# A fitted model's guesses for materials that may not exist

We ran ML-DFT-r2SCAN on the strontium calcium selenide SrCa₂Se₃ in No. 164 and found that its r2SCAN-calculated ε_inf is 4.94.
We ran ML-DFT-HSE06 on the barium samarium oxide BaSm₂O₄ in No. 63 and found that its ε_inf is 3.85.